Estimates, from a fitted model

Columns: ML-estimated Hill shear modulus [gigapascals]; ML-estimated Debye temperature [K]; ML-estimated highest phonon frequency [cm-1]; ML-estimated formation enthalpy [eV/atom]
orthorhombic Nb3B3Si (Cmcm), 180 695 723 -0.79
Gd2YTaO7, 80 440 852 -3.70
Ca0.99Sr0.01CO3, 34 497 1524 -2.53
Ca(SbF6)2, 15 255 702 -2.74
Sm4.16Co0.93Mg0.84, 19 190 194 -0.14
Cd2Sn, 16 176 109 -0.01
Zn0.74Fe0.18Mg0.072Co0.008Al1.99O4, 100 751 806 -3.05
Dy4PdS8, 37 280 367 -1.94
TbZrH3, 49 390 1276 -0.66
F, 3.5 157 1108 -0.22
Na0.968Ca0.05Ga0.95Mg0.032Si2O6, 71 655 1084 -2.87
KNd(WS4)2, 14 194 485 -1.05
FeCuNO, 40 373 839 -0.52
Zn2Mo3W3C7, 150 487 783 -0.12
Gd2HoCo10, 50 294 298 -0.20
Mo2GeIn, 77 340 282 -0.06